Estimates, from a fitted model

ML-estimated direct bandgap of Cd0.37Zn0.63O is 2.56 eV at RT.